Predictions of a model fitted to DFT for real and hypothetical materials.

Q: What does ML-r2SCAN+U give for Ni2CoP2O8 [Cmce] (at 300 K)?
A: The lattice thermal diffusivity is 3.0 mm²/s.